## CsBiI3Br (space group C2/m), at 300 K
ML-r²SCAN+rVV10 results
isotopically pure lattice thermal conductivity: 0.312 W/m-K

## CaMg$_{7}$Zn$_{24}$Se$_{4}$S$_{28}$ (space group No. 18), temperature: 300
ML-r²SCAN results
average lattice thermal conductivity κ$_{L}$ at 300 K without isotope scattering (Boltzmann transport equation, r2SCAN): 9.4 W/m-K

## CoZnMn$_{2}$O$_{6}$ (space group No. 146), at T = 300 K
ML-r²SCAN+U results
isotopically pure lattice thermal conductivity: 11.7 W/m-K

## YGaO$_{3}$ (space group No. 54)
ML-r²SCAN results
average lattice thermal conductivity κ$_{L}$ at 300 K without isotope scattering (Boltzmann transport equation, r2SCAN): 7.2 W/m-K

## Ca$_{3}$SiN$_{3}$ (space group No. 148), at T = 300 K
ML-r²SCAN results
isotopically pure lattice thermal conductivity: 8.4 W/m-K

## Be$_{5}$SeS$_{4}$ (space group No. 12), at T = 300 K
ML-r²SCAN results
isotopically pure lattice thermal conductivity: 38 W/m-K

## Mg$_{3}$SnS (space group No. 221), at T = 300 K
ML-r²SCAN results
isotopically pure lattice thermal conductivity: 2.86 W/m-K

## Ac$_{9}$Mg$_{2}$B$_{3}$Se$_{18}$S$_{2}$ (space group No. 2), at T = 300 K
ML-r²SCAN+rVV10 results
isotopically pure lattice thermal conductivity: 0.71 W/m-K

## Cr(BF$_{4}$)F$_{2}$ (space group No. 11), at T = 300 K
ML-r²SCAN+U results
isotopically pure lattice thermal conductivity: 3.7 W/m-K

## Gd$_{9}$Lu$_{6}$TlZn$_{3}$O$_{26}$ (space group No. 38), temperature: 300
ML-r²SCAN results
average lattice thermal conductivity κ$_{L}$ at 300 K without isotope scattering (Boltzmann transport equation, r2SCAN): 3.5 W/m-K

## Fe$_{3}$(CoO$_{3}$)$_{2}$ (space group No. 58), at T = 300 K
ML-r²SCAN+U results
isotopically pure lattice thermal conductivity: 5.8 W/m-K

## Ca$_{2}$ZrO$_{4}$ (space group No. 55), at T = 300 K
ML-r²SCAN results
isotopically pure lattice thermal conductivity: 8.8 W/m-K

## Y$_{3}$CoSnSe$_{7}$ (space group No. 173)
ML-r²SCAN+rVV10 results
average lattice thermal conductivity κ$_{L}$ at 300 K without isotope scattering (Boltzmann transport equation, r2SCAN): 0.70 W/m-K

## RbP5S8 (space group Cm), at 300 K
ML-r²SCAN results
isotopically pure lattice thermal conductivity: 0.69 W/m-K

## gamma-SmB3O6, temperature: 300
ML-r²SCAN results
average lattice thermal conductivity κ$_{L}$ at 300 K without isotope scattering (Boltzmann transport equation, r2SCAN): 8.1 W/m-K

## Be$_{2}$NiBi$_{2}$B$_{4}$O$_{12}$ (space group No. 15), temperature: 300
ML-r²SCAN results
average lattice thermal conductivity κ$_{L}$ at 300 K without isotope scattering (Boltzmann transport equation, r2SCAN): 4.1 W/m-K

## AgTb4AlTe8 (space group P-42m), at 300 K
ML-r²SCAN+rVV10 results
isotopically pure lattice thermal conductivity: 1.01 W/m-K

## Hg$_{2}$GeSiP$_{4}$ (space group No. 82), at T = 300 K
ML-r²SCAN results
isotopically pure lattice thermal conductivity: 2.51 W/m-K

## CaPt3O6 (space group C2/m)
ML-r²SCAN results
average lattice thermal conductivity κ$_{L}$ at 300 K without isotope scattering (Boltzmann transport equation, r2SCAN): 18.9 W/m-K

## VON (space group No. 59), at T = 300 K
ML-r²SCAN+U+rVV10 results
isotopically pure lattice thermal conductivity: 25.1 W/m-K

## NaBiS$_{2}$ (space group No. 37), temperature: 300
ML-r²SCAN results
average lattice thermal conductivity κ$_{L}$ at 300 K without isotope scattering (Boltzmann transport equation, r2SCAN): 1.25 W/m-K

## Ag2ScRuO5 (space group C2), temperature: 300
ML-r²SCAN results
average lattice thermal conductivity κ$_{L}$ at 300 K without isotope scattering (Boltzmann transport equation, r2SCAN): 2.75 W/m-K

## Ca$_{4}$NF$_{5}$ (space group No. 5), at T = 300 K
ML-r²SCAN results
isotopically pure lattice thermal conductivity: 3.7 W/m-K

## RbLaZnO$_{3}$ (space group No. 10)
ML-r²SCAN results
average lattice thermal conductivity κ$_{L}$ at 300 K without isotope scattering (Boltzmann transport equation, r2SCAN): 2.41 W/m-K